According to ML-DFT-r2SCAN, orthorhombic Mg6Zn2Ru in No. 71 has a reflectance (633 nm) of 67.1 %. According to ML-HSE06 + spin-orbit coupling, In0.8125Ga0.1875As/Hg0.6875Mg0.3125S on InP(001) has a predicted second layer's gap of 1.30 eV. According to ML-DFT-r2SCAN, orthorhombic Li3Y3Ge4 in No. 38 has a states at Fermi level of 0.280 per eV per atom. According to ML-r²SCAN+rVV10, monoclinic H2C2O5 in No. 14 has an elastic constant (C44) of 12.8 GPa. At the ML-DFT-r2SCAN level, orthorhombic MnPd in No. 51 shows a universal anisotropy index of 0.50. According to ML-DFT-r2SCAN, tetragonal La2Rh3CuSc4 in No. 115 has a lowest plasmon of 11.7 eV. At the ML-DFT-r2SCAN level, tetragonal Y8Sc3Ag4As7Rh7 in No. 139 shows an elastic constant (C12) of 87 GPa. According to ML-r²SCAN+U, tetragonal NiTeO4 in No. 113 has an elastic constant (C66) of 171.6 GPa. According to ML-r²SCAN+rVV10, monoclinic C10H16Cl2N2O4 in No. 14 has a hole density of states mass of 8.7 m_e. According to ML-DFT-r2SCAN, orthorhombic Zr3PAl3 in No. 63 has a reflectance (633 nm) of 50.9 %. At the ML-DFT-r2SCAN level, tetragonal CdBeTe2 in No. 122 shows an isochoric specific heat at 298 K of 0.240 J/(g K). At the ML-r²SCAN + spin-orbit coupling level, monoclinic PbTeO3 in No. 14 shows a conduction spin splitting coefficient α of 0.0000 eV Å. At the ML-DFT-r2SCAN level, MgCo3Ni4Ge10Te2 in Pc shows a lowest plasmon of 18.2 eV. According to ML-DFT-r2SCAN, tetragonal Mg4AuZn in No. 97 has a highest plasma frequency of 6.80 eV. According to ML-r²SCAN and HSE06, hexagonal Ac3AlVS7 in No. 173 has a largest harvesting figure of 6.46 GPa. At the ML-r²SCAN+U shifted to the HSE06 gap level, triclinic Na12AsP3O14 in No. 1 shows a refractive index at long wavelengths of 1.566.